Compound	Space group	Case	Method	E$_{form}$ [eV]
V$_{3}$TlC	Cmcm	neutral vacant vanadium site, V-rich chemical potentials	ML-r²SCAN	2.1